| crystal | space group | system | functional | remark | result |
|---|---|---|---|---|---|
| SnFe3Sr3F17 | P-1 | - | ML-r2SCAN+U | - | heat of formation -3.24 eV atom⁻¹ |
| Pt2RhLaGe | P-3 | - | ML-r2SCAN | - | room-temperature resistivity 53 uOhm cm |
| Al0.5625Ga0.4375Sb/GaP0.375Sb0.625 on GaSb(110) | - | - | ML-HSE06 with spin–orbit coupling | this method failed a lab check | conduction band discontinuity ΔEc (positive if higher in GaP0.375Sb0.625) -0.80 eV |
| amorphous Al50Mg42W8 oxide | - | - | ML-r2SCAN+rVV10 | a learned potential made the glass | tensile modulus 125 GPa |
| Rb4BeP2 | R-3m | P on Be's site | ML-HSE06 | further charges may be stable | transition level ε(0/-) measured from the VBM 1.34 eV |
| VMgP2O6N | C2 | (001)-oriented surface | ML-r2SCAN+rVV10 | - | specific surface energy 1.26 J m⁻² |
| SrTiO3(110) with a NaBr(110) overlayer, lattice match 2 | - | - | ML-r2SCAN+rVV10 | this method failed a lab check | separation work 0.77 J m⁻² |
| Ge-Te-As-Sn glass (25 at.% Te, 24 at.% As and 22 at.% Sn, balance Ge) | - | - | ML-r2SCAN+rVV10 | a learned potential made the glass | density 5.65 g/cm³ |